Estimates, from a fitted model

For each compound: ML-estimated total thermal conductivity [W/(m K)]; ML-estimated volume per atom [Å³ per atom]; ML-estimated tensile modulus [GPa]
P2Se2O3 is 3.21, 20.8, 24
Yb2Co12As7 is 2.14, 13.39, 170
Rb2BaSnS4 is 0.88, 30.8, 29
TlHg3As2Br3 is 0.403, 28.5, 28
In7Cu2Co2 is 37.7, 18.69, 100
Cr2Si3GeO10 is 3.69, 11.73, 170
Cl3Se is 1.08, 28.4, 13
Ta14Hg12Pb2N9 is 8.6, 16.19, 140
Eu2S3 is 1.92, 22.3, 80
Ca2.88Ba0.072Fe0.018Mn0.03Al2Si3O12 is 6.8, 10.45, 260
Li4SiS4 (Pnma, No. 62) is 2.55, 18.03, 50
Ca5Ga2Sb6 is 1.38, 28.9, 62
RbCl0.96F0.04 (Fm-3m, No. 225) is 2.04, 35.3, 20
AgGaSO is 1.21, 17.23, 62
Sr0.04Ba0.96Bi is 1.96, 41.5, 40
FeCo2SbPdNb is 10.5, 14.53, 160
La2W0.7Mo0.3O6 is 2.46, 14.51, 120
Tb2Mg2O5 is 2.99, 12.04, 210
NaTl2Cl3 (R-3, No. 148) is 0.426, 28.8, 20
Ag3NbAs3.9Se0.1 is 3.46, 21.7, 58
Cu8SnS6 is 0.96, 16.79, 67
MnPSe2.76S0.24 is 5.1, 23.5, 43
Mg0.2Co0.8O is 7.6, 9.66, 190
Al0.51In0.49As is 8.0, 24.9, 90
Mn2CdGa2Se8 is 1.55, 25.5, 45
Ge0.96Si0.04O2 is 13.9, 12.56, 100
HoIrSb is 8.9, 21.0, 150
DyHfF7 is 2.83, 15.13, 90
RbAl(TeO4)2 is 3.31, 14.33, 110
Bi2SnO3F2 is 1.86, 15.13, 79
TiSe1.88S0.12 is 2.87, 21.5, 58
Bi0.92P0.08F3 is 0.82, 13.75, 57